Crystal & Symmetry & Functional & Electronic dielectric constant \\
\hline
hexagonal GeSi₂ & P6̄m2, No. 187 & ML-DFT-r2SCAN & 12.3 \\
monoclinic SiBrCl₂ & P2₁/c, No. 14 & ML-DFT-HSE06 & 2.74 \\
triclinic RbZn₂VMoO₈ & P1̄, No. 2 & ML-DFT-HSE06 & 2.89 \\
rhombohedral Fr₂RbTaSb₂O₉ & R3m, No. 160 & ML-DFT-r2SCAN & 4.09 \\